ML-r²SCAN+rVV10 gives the tetragonal MoO2(100)/ScRh3(100) interface a closest atomic contact across the interface of 2.0 Å.
ML-r²SCAN+rVV10 gives the Ir(111)/Nb3Te(110) interface, coincidence cell 2 a closest atomic contact across the interface of 2.6 Å.